Learned estimates of DFT results.

interface of ZnCdSe (62.5% Zn) with MgSTe (6.25% Te), coherently strained to (110)-oriented AlAs by ML-HSE06 with spin–orbit coupling -> predicted second layer's gap 3.71 eV
NiSn(SeO<sub>4</sub>)<sub>2</sub> [P-1] by ML-r2SCAN meta-GGA -> electron density of states mass 0.53 m_e
LaY<sub>6</sub>Bi [P4/mmm] by ML-r2SCAN meta-GGA -> elastic constant (C11) 65 GPa
Cu<sub>5</sub>BiO<sub>6</sub>F<sub>2</sub> [P-1] by ML-r2SCAN meta-GGA -> vibrational free energy (50 K) 55.6 meV/atom
Sr<sub>2</sub>In<sub>2</sub>Sn<sub>3</sub>SeS<sub>8</sub> [P2<sub>1</sub>/c] by ML-r2SCAN meta-GGA -> birefringence 0.201
cubic Laves phase GdIr<sub>2</sub> by ML-r2SCAN meta-GGA -> Curie Weiss temperature 104 K
Ba3Nb3In7Pd6 [Fm-3m] by ML-r2SCAN meta-GGA (remark: probably metallic, and in good metals electrons carry most of the heat) -> minimum lattice thermal conductivity 0.526 W/(m K)
La<sub>2</sub>Ru<sub>2</sub>CAs<sub>2</sub> [C2/m] by ML-r2SCAN meta-GGA -> interband ε2 (1.5 eV) 17.2
B<sub>3</sub>H<sub>9</sub>IN<sub>2</sub>O<sub>2</sub> [P2<sub>1</sub>] by ML-r2SCAN+rVV10 -> elastic constant (C12) 12 GPa
Tl<sub>3</sub>NaMg<sub>6</sub>Sn<sub>2</sub>O<sub>12</sub> [C2/m] by ML-r2SCAN+rVV10 -> volume 12.7 Å³ per atom
Ca<sub>2</sub>TiWO<sub>6</sub> [P2<sub>1</sub>/c] by ML-r2SCAN meta-GGA -> states at Fermi level 0.139 per eV per atom
aluminum(111)/cubic perovskite-type potassium magnesium fluoride (110) interface by ML-r2SCAN+rVV10 (remark: this method failed a lab check) -> work of adhesion (at most twice the metal's surface energy) 0.490 J/m²